formula & symmetry & theory & work function [eV] \\
\hline
(001) MgPt₆Al₅ surface & C2/m & ML-DFT (r2SCAN) & 4.2 \\